Approximate values from a learned model for known or invented materials (not first-principles results).

Task: estimate the ML-r2SCAN result for Co4OF6 [P212121].
Answer: optical permittivity ε_opt 3.03

Q: What does ML-r2SCAN and r2SCAN+rVV10 give for BH₄P [#31]?
A: The optical permittivity ε_opt is 2.85.

Task: estimate the ML-r2SCAN and r2SCAN+rVV10 result for AsCaSY [#160].
Answer: optical permittivity ε_opt 7.90

Q: What does ML-r2SCAN give for CsAlTiO₄ (cesium aluminum titanium oxide) [#44]?
A: The ε_elec from r2SCAN is 2.86.